These calculated values have been blurred a little, so none is exact.

The binding energy (positive = bound) for (Mg_Ga–Mg_Ga) (q = 0) from Mg_Ga (q = 0) + Mg_Ga (q = 0) that approximate DFT-HSE06 assigns to a defect pair of Mg replacing Ga and Mg replacing Ga in beta-gallium sesquioxide is about -0.20 eV.
At the approximate DFT-r2SCAN level, the binding energy (positive = bound) for (Sc_Hf–Ta_Hf) (q = 0) from Sc_Hf (q = -1) + Ta_Hf (q = +1) for Sc on Hf's site next to Ta on Hf's site in HfO2 (Pca21) is about -0.01 eV.
Note on a defect pair of F replacing O and Ga replacing Ge in tetragonal germanium(IV) oxide: binding energy (positive = bound) for Fermi energy at the conduction band edge with approximate DFT-HSE06 is 0.7 eV.
Property: binding energy (positive = bound) for (N_O–Y_Ti) (q = +1) from N_O (q = +2) + Y_Ti (q = -1); system: a defect pair of N replacing O and Y replacing Ti in anatase (titanium(IV) oxide); approximate DFT-r2SCAN value: about 0.88 eV.
The predicted binding energy (positive = bound) for (V_O–V_Sc) (q = -3) from V_O (q = 0) + V_Sc (q = -3) for an oxygen–scandium divacancy in cubic scandium sesquioxide (Ia-3), using approximate PBE0, is about 0.23 eV.
Method: approximate DFT-r2SCAN; property: binding energy (positive = bound) for (Ti_Hf–V_O) (q = +1) from Ti_Hf (q = 0) + V_O (q = +1); structure: Ti on Hf's site next to a vacancy of O in monoclinic HfO2 (P21/c); value: 0.49 eV.
In approximate PBE0, the binding energy (positive = bound) for (Ba_Hf–In_Hf) (q = -1) from Ba_Hf (q = 0) + In_Hf (q = -1) associated with Ba on Hf's site next to In on Hf's site in monoclinic HfO2 (P21/c) (remark: the host may rearrange around Ba_Hf–In_Hf(-1); the host may rearrange around Ba_Hf(0)) is about 1.06 eV.
